Estimates for ideal, clean interfaces

surrogate r2SCAN+rVV10 run on silicon (111) deposited on Ba₂ZnAs₂ (110) finished: W_sep = 1.24 J/m2
surrogate r2SCAN+rVV10 run on TaNi₂ (001) deposited on yttrium tetraboride (001) finished: W_sep = 3.97 J/m2